Surrogate-model predictions

crystal  method  remark  work of separation [J/m²]
NiB(010)/TbHg(110)  ML-r2SCAN+rVV10  -  2.81
Ru(10-10)/SeO2(100)  ML-r2SCAN+rVV10  this method failed a lab check: work of separation  1.53
Ti3Se4(10-10)/YZn(110)  ML-r2SCAN+rVV10  -  1.93
CoPt(101)/BiF3(010)  ML-r2SCAN+rVV10  this method failed a lab check: work of separation  0.54
HfC(100)/Pt(111)  ML-r2SCAN+rVV10  -  3.69
Zr(0001)/Ta(111)  ML-r2SCAN+rVV10  -  4.28
Pm-3m PdCu3(100) on F-43m ScNiSb(100)  ML-r2SCAN+rVV10  this method failed a lab check: work of separation  2.79
Ta(110)/SrSn2As2(0001)  ML-r2SCAN+rVV10  -  1.65
WSi2(001)/SnTe(100)  ML-r2SCAN+rVV10  this method failed a lab check: work of separation  1.56
VTc(110)/wurtzite CuI(11-20)  ML-r2SCAN+rVV10  this method failed a lab check: work of separation  1.53
CuS(0001)/Al5C3N(0001)  ML-r2SCAN+rVV10  this method failed a lab check: work of separation  1.05
P63/mmc CuS(0001) on P-3m1 Co2AlSi2(11-20)  ML-r2SCAN+rVV10  -  1.65